Estimates, from a fitted model

For each compound: ML-estimated band gap [eV]; ML-estimated thermal conductivity [W/(m K)]
Rb6CsZr3Cl13Br6 = 3.84 0.54
Cu0.5Ag4.5IO6 = 1.52 0.91
AuSBr = 1.88 1.06
LaTi3N5 = 1.10 6.5
Cu1.96Ba0.198Zn0.792Ge0.28Si0.74Se4 = 1.96 1.07
KAl0.46Te1.54O6 = 2.53 3.21
K2HgSnO4 = 2.93 2.36
SbCuS3 = 1.23 1.33
Li8CdSi2Sb2 = 0.89 1.36
CuAl0.74Ga0.26Te2 = 1.71 3.68
PbC8O6 = 2.95 3.35
Cs3Bi5Se9 = 0.71 0.52
Na3Zr2AsSe11 = 1.67 0.83
OCSP (P63mc, no. 186) = 3.55 3.98
Bi0.28Y0.72VO4 = 2.85 2.79
CsLu7Se10.45S0.55 = 1.73 1.30